# ML estimates for materials that may not exist

ML-r2SCAN+D3 run on amorphous Ge25Si17S40Te18 (remark: a learned potential made the glass) finished: form. energy = -0.29 eV atom⁻¹
ML-hybrid DFT (HSE06) run on Ga2BiSe4 (P4/nnc) finished: optical dielectric constant = 7.70
ML-r2SCAN+U+rVV10 and HSE06 run on CoFr3Br5 (I4/mcm) finished: optical dielectric constant = 2.93
ML-DFT (r2SCAN) run on GaV4C3 (P63/mmc), neutral carbon-site vacancy, C-rich finished: energy of formation = 0.64 eV
ML-DFT (r2SCAN) run on Ir2PtSb2 (Pma2) finished: plasma frequency ωp = 3.69 eV
ML-DFT (r2SCAN) run on Mn4Ti5Hf (P4/mmm) finished: plasma frequency ωp = 3.83 eV
ML-DFT (r2SCAN) run on MnF4 (Fdd2) finished: optical dielectric constant = 2.95
ML-r2SCAN+rVV10 run on Pm-3m LaMg(100)/I-42d CuInS2(110), coincidence cell 2 (remark: this method failed a lab check) finished: interfacial work of separation = 2.72 J/m2
ML-DFT (r2SCAN) run on Hf6BaC9 (R-3), (0001) surface plane finished: WF = 2.14 eV
ML-r2SCAN+rVV10 run on Pm-3m MgAu(100) on Fd-3m Si(111) (remark: this method failed a lab check) finished: interfacial work of separation = 2.49 J/m2
ML-DFT (r2SCAN) run on Fe2MoGe3 (Pmc21), (010) surface plane finished: E_surf = 1.49 J/m2
ML-hybrid DFT (HSE06) run on pyrope (Al2Mg3Si3O12), manganese replacing aluminum (remark: further charges may be stable) finished: acceptor ionization energy (−1/0) = 3.64 eV
ML-DFT (r2SCAN) run on amorphous Si0.79Sr0.21O0.99N0.533 (remark: a learned potential made the glass) finished: static relative permittivity εr = 7.8
ML-PBEsol+U run on MoGaSr2O5N (Cc) finished: static relative permittivity = 18.4
ML-r2SCAN+rVV10 run on CuPd(110) on NiSi(111) (MnP structure) (remark: this method failed a lab check) finished: interfacial work of separation = 3.49 J/m2
ML-DFT (r2SCAN) run on Nb2SiO7 (P42/mcm), (001) surface, from the bulk band edges finished: VBM depth below vacuum = 8.09 eV
ML-HSE06 + SOC run on In0.0625Al0.5Ga0.4375As/InP heterojunction, (001) orientation, at the in-plane lattice constant of In0.125Ga0.875As (remark: this method failed a lab check) finished: band offset CBM(second layer) − CBM(first layer) = -0.52 eV
ML-r2SCAN+rVV10 run on amorphous Al47Mo35Ta18 oxide (remark: a learned potential made the glass) finished: Young's modulus (Y) = 79 GPa
ML-DFT (r2SCAN) run on Ru10Sr11O33 (P-1) finished: formation enthalpy = -2.07 eV atom⁻¹
ML-hybrid DFT (HSE06) run on Cd2NbCa3LiO8 (R-3c) finished: estimated band gap = 4.17 eV
ML-r2SCAN with hybrid band edges run on Nd0.6Ta0.4O1.16N0.5 on top of single-layer WS2 (remark: a learned potential made the glass; this method failed a lab check; 4f levels left out) finished: CBO (insulator relative to the semiconductor) = 2.28 eV
ML-r2SCAN with HSE06 band edges run on Hg4Zr3SiO12 (P1), Ge on Si's site, in the growth that favours it most (remark: further charges may be stable) finished: ΔHf (EF = E_VBM + Eg/2) = 0.07 eV
ML-r2SCAN and r2SCAN+rVV10 run on Rb6NaSrTi3P7 (P212121) finished: static relative permittivity = 11.6
ML-HSE06 on a learned potential's paths run on Ge3TeS2 (Cm), interstitial germanium diffusion, ion charge: 2, path: the easiest finished: migration barrier = 0.35 eV
ML-r2SCAN+rVV10 with HSE06 band edges run on P63/mmc WSe2(0001) with an I-43m Li3NbO4(110) overlayer finished: band offset VBM(film) − VBM(substrate) = -2.19 eV
ML-DFT (r2SCAN) run on Zr2GaSi (P21/m) finished: plasma frequency ωp = 3.81 eV
ML-DFT (r2SCAN) run on PuHgO5 (C2/c) finished: CBM effective mass = 3.5 m_0
ML-DFT (r2SCAN) run on C18H14N2O (C2/c), (110) surface plane finished: E_surf = 0.05 J/m2
an ML model of a dielectric-dependent hybrid + SOC run on K0.5Na0.5TaO3/CaZr0.75Ti0.25O3 heterojunction, (001) orientation, at the in-plane lattice constant of Ba0.5Pb0.5ZrO3 (remark: this method failed a lab check) finished: band offset VBM(first layer) − VBM(second layer) = 0.38 eV
ML-DFT (r2SCAN) run on In4TiMg2 (Cmmm), (101) surface plane finished: ΔE_O* (r2SCAN) = -2.04 eV
ML-DFT (r2SCAN) run on ErPt2 contact on diamond(100) finished: interfacial energy γ = 4.27 J/m2
ML-DFT (PBEsol) run on Zn2Mn9Sn3 (C2/c), (110) surface finished: WF = 4.43 eV